A fitted model's guesses.

compound  functional  remark  unrelaxed interfacial separation energy per unit area [J/m2]
largely disordered Sr deposited on Al2O3  ML-DFT (r2SCAN)  a learned potential made the glass  2.9
IrMo deposited on Al2O3  ML-DFT (r2SCAN)  a learned potential made the glass  2.3
Pt3Ca deposited on HfO2  ML-DFT (r2SCAN)  a learned potential made the glass  2.4
Pb3W on amorphous ZrO2 with 7 O/nm² between them  ML-DFT (r2SCAN)  a learned potential made the glass  2.3
AlPd deposited on Al2O3  ML-DFT (r2SCAN)  a learned potential made the glass  1.4
crystalline Zr3Mg deposited on ZrO2  ML-DFT (r2SCAN)  a learned potential made the glass  3.9
Sb3Si deposited on HfO2  ML-DFT (r2SCAN)  a learned potential made the glass  0.5
Sn3Ti deposited on ZrO2  ML-DFT (r2SCAN)  a learned potential made the glass  1.1
AuLu on amorphous ZrO2  ML-DFT (r2SCAN)  a learned potential made the glass  3.4
Ir3Zr deposited on ZrO2  ML-DFT (r2SCAN)  a learned potential made the glass  3.1
Ni3Os deposited on ZrO2  ML-DFT (r2SCAN)  a learned potential made the glass  2.0
Ti3Zn deposited on SiO2  ML-DFT (r2SCAN)  a learned potential made the glass  2.1
RuV on amorphous ZrO2  ML-DFT (r2SCAN)  a learned potential made the glass  3.0
largely disordered CaNb on amorphous Al2O3 with 2 O/nm² between them  ML-DFT (r2SCAN)  a learned potential made the glass  3.5
MnW on amorphous HfSiO4 with 4.5 O/nm² between them  ML-DFT (r2SCAN)  a learned potential made the glass  1.6
MoNi on amorphous Al2O3  ML-DFT (r2SCAN)  a learned potential made the glass  1.8
crystalline Tc3Mo deposited on Al2O3, interfacial oxygen 4.5 nm⁻²  ML-DFT (r2SCAN)  a learned potential made the glass  1.9
In3Tl deposited on HfO2  ML-DFT (r2SCAN)  a learned potential made the glass  0.4
largely disordered Y3Mg deposited on SiO2  ML-DFT (r2SCAN)  a learned potential made the glass  3.7
crystalline Ir3Ta deposited on HfO2  ML-DFT (r2SCAN)  a learned potential made the glass  3.2
crystalline Nb3MoC4 deposited on HfSiO4  ML-DFT (r2SCAN)  a learned potential made the glass  1.0
crystalline AuNb deposited on Al2O3  ML-DFT (r2SCAN)  a learned potential made the glass  2.2
CoSi deposited on HfO2  ML-DFT (r2SCAN)  a learned potential made the glass  1.5
Sb3Ru deposited on HfO2  ML-DFT (r2SCAN)  a learned potential made the glass  0.2
crystalline Mo3NbC4 deposited on ZrO2, interfacial oxygen 7 nm⁻²  ML-DFT (r2SCAN)  a learned potential made the glass  2.8
Sr3Sb deposited on ZrO2, interfacial oxygen 7 nm⁻²  ML-DFT (r2SCAN)  a learned potential made the glass  3.3
crystalline Ru3Al deposited on ZrO2  ML-DFT (r2SCAN)  a learned potential made the glass  2.0
BeNb deposited on HfO2, interfacial oxygen 2 nm⁻²  ML-DFT (r2SCAN)  a learned potential made the glass  3.3
largely disordered Pt3Zr deposited on ZrO2  ML-DFT (r2SCAN)  a learned potential made the glass  3.5
crystalline Mn3AlC4 deposited on ZrO2  ML-DFT (r2SCAN)  a learned potential made the glass  2.2
IrSc deposited on ZrO2  ML-DFT (r2SCAN)  a learned potential made the glass  3.9
Os3Ba deposited on HfSiO4  ML-DFT (r2SCAN)  a learned potential made the glass  1.6